Estimates for ideal, clean interfaces

cubic ScAl3(111) on a L12 HfIr3(110) substrate by ML-predicted r2SCAN+rVV10 => work of separation W_sep 4.98 J/m2
tetragonal Ni3P(110) on a rhombohedral Bi(01-12) substrate by ML-predicted r2SCAN+rVV10 => work of separation W_sep 1.46 J/m2
CaTiO3(100)/Sc(0001) interface by ML-predicted r2SCAN+rVV10 (remark: this method failed a lab check: a work of adhesion's change between two substrates) => work of separation W_sep 2.67 J/m2
hexagonal NbSe2(0001) on a cubic YNiBi(110) substrate by ML-predicted r2SCAN+rVV10 (remark: this method failed a lab check: work of separation) => work of separation W_sep 1.2 J/m2
hexagonal PdTe(10-10) on a tetragonal CuGaSe2(101) substrate by ML-predicted r2SCAN+rVV10 (remark: this method failed a lab check: work of separation) => work of separation W_sep 0.46 J/m2
TaN(10-10) (P-62m) on a tetragonal InGaP2(100) [zincblende (110)] substrate by ML-predicted r2SCAN+rVV10 (remark: this method failed a lab check: work of separation) => work of separation W_sep 2.09 J/m2
C15 ZrW2(100) on a monoclinic BiVO4(010) substrate by ML-predicted r2SCAN+rVV10 (remark: this method failed a lab check: work of separation) => work of separation W_sep 2.57 J/m2
fcc Ag(110) on a tetragonal Ta2Si(112) substrate by ML-predicted r2SCAN+rVV10 => work of separation W_sep 2.61 J/m2
fcc Ag(110) on an orthorhombic NiGe(101) substrate by ML-predicted r2SCAN+rVV10 => work of separation W_sep 1.96 J/m2
Pb(001) on CaO(110) (rock salt structure) by ML-predicted r2SCAN+rVV10 (remark: this method failed a lab check: a work of adhesion's change between two substrates) => work of separation W_sep 0.9 J/m2
Chevrel-phase Mo3Te4(10-11) on an orthorhombic Sr2Ge(100) substrate by ML-predicted r2SCAN+rVV10 (remark: this method failed a lab check: work of separation) => work of separation W_sep 1.29 J/m2
cubic TaIr3(100) on a fcc Co(111) substrate by ML-predicted r2SCAN+rVV10 => work of separation W_sep 5.25 J/m2
hexagonal TaB2(10-12) on an orthorhombic BaSiO3(001) substrate by ML-predicted r2SCAN+rVV10 (remark: this method failed a lab check: work of separation) => work of separation W_sep 1.4 J/m2
fcc Rh(110) on a cubic NaCl(100) substrate by ML-predicted r2SCAN+rVV10 (remark: this method failed a lab check: work of separation) => work of separation W_sep 0.83 J/m2
Fm-3m ScS(100) on P6/mmm YSi2(10-10) by ML-predicted r2SCAN+rVV10 => work of separation W_sep 1.09 J/m2
cubic Cu3Au(100) on a zinc-blende ZnTe(100) substrate by ML-predicted r2SCAN+rVV10 (remark: this method failed a lab check: work of separation) => work of separation W_sep 1.45 J/m2